# Properties predicted by machine learning for materials that may not exist (not first-principles results)

crystal; space group; theory; predicted band gap [eV]
TlBa2NbO6; Fm-3m, no. 225; ML-GW (G0W0@r2SCAN); 4.18
Bi4Ga2O9; P-3c1, no. 165; ML-PBE0; 3.70